# Estimates from a network trained on simulations for known or invented materials (not calculations)

PbSrTi₂O₆(100) (I4mm) [perovskite (110)] with a hexagonal TaSi₂(101̄0) overlayer by ML-r2SCAN+rVV10 with HSE06 band edges (remark: this method failed a lab check) → electron barrier height 0.3 eV